These calculated values have been blurred a little, so none is exact

Calculations on the Hf_Si-Sn_Si complex in low quartz (SiO2) with approximate HSE06 yield a neutral binding energy of -0.31 eV. With approximate HSE06, we obtain for calcium replacing a hafnium atom next to a N_O substitution in monoclinic HfO2 a E(+1/0) − E_VBM of 1.89 eV.